Machine-learning estimates, not calculations

| formula | space group | system | functional | remark | result |
|---|---|---|---|---|---|
| 4H-SiC | P63mc | Ge on C's site next to interstitial vanadium (V, which isn't a vacancy) | ML-HSE | shallow levels aren't counted | (2+/1+) double donor level above the valence band 1.51 eV |
| zinc-blende ZnS | - | N on S's site next to a vacancy of Zn | ML-estimated HSE06 | - | binding energy for E_F pinned at the conduction band's bottom -1.2 eV |
| rutile GeO2 | - | N on O's site next to Zr on Ge's site | estimated HSE06 | shallow levels aren't counted | thermodynamic +5/+3 level above the valence band 0.34 eV |
| α-quartz SiO2 | P3221 | B at a Si site paired with a Ba atom occupying a Si site | ML-estimated HSE06 | - | binding energy (Fermi level at the valence band's top) 1.75 eV |
| monoclinic HfO2 | - | complex of the Na_i defect and substitutional W on the Hf site at nearest-neighbour separation | ML-estimated HSE06 | - | neutral complex dissociation energy 1.14 eV |
| diamond cubic Si | Fd-3m | interstitial F next to substitutional Ag on the Si site | ML-predicted HSE06 | - | binding energy of the pair in charge state -1 1.09 eV |
| zinc-blende GaAs | - | Zn-on-Ga substitution as a nearest neighbour of Al substituting for Ga | ML-estimated HSE06 | - | reaction energy gain for Al_Ga(0) + Zn_Ga(-1) → Al_Ga–Zn_Ga(-1) 0 eV |
| germanium | - | C at an interstitial site in the first coordination shell of one F atom in an interstitial position | estimated HSE06 | shallow levels aren't counted | transition level above valence band (0/-1) 0.47 eV |